{"formula": "interface of GaP₁₋ₓSbₓ (x = 0.4375) with AlP (substrate: InP(001))", "xc": "ML-HSE06 with spin–orbit coupling", "remark": "this method failed a lab check", "valence band offset ΔE_v (positive if lower in the second layer) [eV]": 0.9}
{"formula": "interface of AlAs₁₋ₓSbₓ (x = 0.6875) with CdSe (substrate: Zn₀.₈₇₅Cd₀.₁₂₅Te(001))", "xc": "ML-HSE06 with spin–orbit coupling", "remark": "this method failed a lab check", "valence band offset ΔE_v (positive if lower in the second layer) [eV]": 1.1}
{"formula": "interface of InₓAl₁₋ₓAs (x = 0.0625) with AlAs₁₋ₓPₓ (x = 0.875) (substrate: GaAs(001))", "xc": "ML-HSE06 with spin–orbit coupling", "remark": "this method failed a lab check", "valence band offset ΔE_v (positive if lower in the second layer) [eV]": 0.4}
{"formula": "interface of InₓGa₁₋ₓAs (x = 0.5) with InₓAl₁₋ₓP (x = 0.5) (substrate: InP(001))", "xc": "ML-HSE06 with spin–orbit coupling", "remark": "this method failed a lab check", "valence band offset ΔE_v (positive if lower in the second layer) [eV]": 0.5}
{"formula": "interface of InₓGa₁₋ₓSb (x = 0.375) with In₀.₂₅Al₀.₄₃₇₅Ga₀.₃₁₂₅Sb (substrate: GaSb(001))", "xc": "ML-HSE06 with spin–orbit coupling", "remark": "this method failed a lab check", "valence band offset ΔE_v (positive if lower in the second layer) [eV]": 0.2}
{"formula": "interface of AlₓGa₁₋ₓSb (x = 0.5) with AlAs₁₋ₓSbₓ (x = 0.625) (substrate: In₀.₆₈₇₅Al₀.₃₁₂₅As(001))", "xc": "ML-HSE06 with spin–orbit coupling", "remark": "this method failed a lab check", "valence band offset ΔE_v (positive if lower in the second layer) [eV]": 0.6}
{"formula": "interface of InₓGa₁₋ₓAs (x = 0.375) with InAs₁₋ₓPₓ (x = 0.5) (substrate: InP(001))", "xc": "ML-HSE06 with spin–orbit coupling", "remark": "this method failed a lab check", "valence band offset ΔE_v (positive if lower in the second layer) [eV]": 0.2}
{"formula": "interface of AlAs with ZnₓCd₁₋ₓS (x = 0.625) (substrate: InP(001))", "xc": "ML-HSE06 with spin–orbit coupling", "remark": "this method failed a lab check", "valence band offset ΔE_v (positive if lower in the second layer) [eV]": 0.9}
{"formula": "interface of In₀.₅Ga₀.₅As₀.₉₃₇₅Sb₀.₀₆₂₅ with In₀.₈₇₅Ga₀.₁₂₅As₀.₆₈₇₅Sb₀.₃₁₂₅ (substrate: InAs₀.₆₂₅P₀.₃₇₅(001))", "xc": "ML-HSE06 with spin–orbit coupling", "remark": "this method failed a lab check", "valence band offset ΔE_v (positive if lower in the second layer) [eV]": -0.3}
{"formula": "interface of GaAs₁₋ₓSbₓ (x = 0.3125) with InAs (substrate: GaSb(001))", "xc": "ML-HSE06 with spin–orbit coupling", "remark": "this method failed a lab check", "valence band offset ΔE_v (positive if lower in the second layer) [eV]": 0.4}
{"formula": "interface of Si₁₋ₓGeₓ (x = 0.90625) with AlₓGa₁₋ₓAs (x = 0.25) (substrate: GaAs(001))", "xc": "ML-HSE06 with spin–orbit coupling", "remark": "this method failed a lab check", "valence band offset ΔE_v (positive if lower in the second layer) [eV]": 0.7}
{"formula": "interface of ZnTe with MgSe (substrate: Zn₀.₂₅Cd₀.₇₅Se(001))", "xc": "ML-HSE06 with spin–orbit coupling", "remark": "this method failed a lab check", "valence band offset ΔE_v (positive if lower in the second layer) [eV]": 1.8}